La₆Mg₂Cu₂Sn₅Te in P4/mmm, No. 123 by ML-r²SCAN+rVV10 → modulus of rigidity 37.2 GPa